compound, functional, remark, result
TaRuSb (110) (F-43m) with a BaMg2P2 (0001) (P-3m1) overlayer, ML-r2SCAN+rVV10 with HSE06 band edges, -, VBO (BaMg2P2 − TaRuSb) -0.95 eV
"HfO2 (100) (Pca21) with a ZnCr2O4 (111) (Fd-3m) overlayer, coincidence cell 2", ML-r2SCAN+rVV10 with HSE06 band edges, -, VBO (ZnCr2O4 − HfO2) 1.84 eV
"CuGaS2 (103) (I-42d) with a Te2O5 (001) (P21) overlayer, coincidence cell 2", ML-r2SCAN+rVV10 with HSE06 band edges, -, VBO (Te2O5 − CuGaS2) -2.36 eV
RuAs2 (001) (Pnnm) with a RbCaF3 (100) (Pm-3m) overlayer, ML-r2SCAN+rVV10 with HSE06 band edges, -, VBO (RbCaF3 − RuAs2) -4.84 eV
TiS3 (10-1) (P21/m) with a GaSb (110) (F-43m) overlayer, ML-r2SCAN+rVV10 with HSE06 band edges, -, VBO (GaSb − TiS3) 0.61 eV
BeO (10-10) (P63mc) with an AgLaOS (001) (P4/nmm) overlayer, ML-r2SCAN+rVV10 with HSE06 band edges, -, VBO (AgLaOS − BeO) 3.99 eV
P-3m1 ZrS2(0001) on Amm2 BaTiO3(100), ML-r2SCAN+rVV10 with HSE06 band edges, -, VBO (ZrS2 − BaTiO3) 0.15 eV
BeO (11-20) (P63mc) with a ZnSe (100) (F-43m) overlayer, ML-r2SCAN+rVV10 with HSE06 band edges, -, VBO (ZnSe − BeO) 3.52 eV
"AlGaAs2 (100) (P-4m2) [zincblende (110)] with a GaS (0001) (P63/mmc) overlayer, coincidence cell 3", ML-r2SCAN+rVV10 with HSE06 band edges, -, VBO (GaS − AlGaAs2) -0.76 eV
FeSe2 (001) (Pnnm) with a Ba2ZrO4 (001) (I4/mmm) overlayer, ML-r2SCAN+rVV10 with HSE06 band edges, -, VBO (Ba2ZrO4 − FeSe2) -1.42 eV
I4/mmm CaO2(001) on R-3m YOF(0001), ML-r2SCAN+rVV10 with HSE06 band edges, -, VBO (CaO2 − YOF) 0.87 eV
Fm-3m Ar(100) on Fm-3m Li2Te(111), ML-r2SCAN+rVV10 with HSE06 band edges, -, VBO (Ar − Li2Te) -6.62 eV
AlGaAs2 (001) (P-4m2) [zincblende (100)] with an AgCl (110) (Fm-3m) overlayer, ML-r2SCAN+rVV10 with HSE06 band edges, -, VBO (AgCl − AlGaAs2) -1.28 eV
Sr2Nb2O7 (010) (Cmc21) with a LaCuOS (001) (P4/nmm) overlayer, ML-r2SCAN+rVV10 with HSE06 band edges, -, VBO (LaCuOS − Sr2Nb2O7) 3.14 eV
CaF2 (110) (Fm-3m) with a CdS (110) (F-43m) overlayer, ML-r2SCAN+rVV10 with HSE06 band edges, -, VBO (CdS − CaF2) 3.73 eV
P63mc ZnS(10-10) [4H polytype] on Aea2 Si2CN4(100), ML-r2SCAN+rVV10 with HSE06 band edges, -, VBO (ZnS − Si2CN4) 0.65 eV
ZrSiO4 (100) (I41/amd) with a CuAlS2 (110) (I-42d) overlayer, ML-r2SCAN+rVV10 with HSE06 band edges, -, VBO (CuAlS2 − ZrSiO4) 3.53 eV
Rb2PtS2 (011) (Immm) with a TiO2 (101) (I41/amd) overlayer, ML-r2SCAN+rVV10 with HSE06 band edges, -, VBO (TiO2 − Rb2PtS2) -3.16 eV
AlGaAs2 (100) (P-4m2) [zincblende (110)] with a CdSe (10-10) (P63mc) overlayer, ML-r2SCAN+rVV10 with HSE06 band edges, -, VBO (CdSe − AlGaAs2) -0.70 eV
Zn3Mo2O9 (001) (P21/m) with a ZrO2 (001) (P42/nmc) overlayer, ML-r2SCAN+rVV10 with HSE06 band edges, -, VBO (ZrO2 − Zn3Mo2O9) -0.78 eV
"R-3m YOF(0001) on Fd-3m Si(110), fit 2", ML-r2SCAN+rVV10 with HSE06 band edges, -, VBO (YOF − Si) -3.54 eV
"P-3m1 MgCl2(0001) on C2/c BiVO4(11-1), fit 2", ML-r2SCAN+rVV10 with HSE06 band edges, -, VBO (MgCl2 − BiVO4) -2.53 eV
F-43m AlAs(100) on F-43m CdTe(100), ML-r2SCAN+rVV10 with HSE06 band edges, -, VBO (AlAs − CdTe) -0.18 eV
BaO (100) (Fm-3m) with a MgGeO3 (11-1) (C2/c) overlayer, ML-r2SCAN+rVV10 with HSE06 band edges, -, VBO (MgGeO3 − BaO) -2.27 eV
"BaSnO3 (110) (Pm-3m) with a TiPtGe (110) (F-43m) overlayer, coincidence cell 3", ML-r2SCAN+rVV10 with HSE06 band edges, -, VBO (TiPtGe − BaSnO3) 2.80 eV
InN (10-10) (P63mc) with a GaS (0001) (P63/mmc) overlayer, ML-r2SCAN+rVV10 with HSE06 band edges, -, VBO (GaS − InN) -0.51 eV
Fm-3m PbS(111) on F-43m GaAs(110), ML-r2SCAN+rVV10 with HSE06 band edges, -, VBO (PbS − GaAs) 0.67 eV
MgGeAs2 (110) (I-42d) with a BeSe (110) (F-43m) overlayer, ML-r2SCAN+rVV10 with HSE06 band edges, -, VBO (BeSe − MgGeAs2) -0.97 eV
Pnma LaLuO3(001) on Fm-3m Xe(110), ML-r2SCAN+rVV10 with HSE06 band edges, -, VBO (LaLuO3 − Xe) 2.75 eV
"CdCl2 (0001) (R-3m) with a BeO2H2 (001) (P212121) overlayer, coincidence cell 2", ML-r2SCAN+rVV10 with HSE06 band edges, -, VBO (BeO2H2 − CdCl2) 0.15 eV
KTbS2 (0001) (R-3m) with a BaF2 (110) (Fm-3m) overlayer, ML-r2SCAN+rVV10 with HSE06 band edges, 4f levels left out, VBO (BaF2 − KTbS2) -4.43 eV
ZnGa2Te4 (100) (I-4) with a MgO (100) (Fm-3m) overlayer, ML-r2SCAN+rVV10 with HSE06 band edges, -, VBO (MgO − ZnGa2Te4) -0.60 eV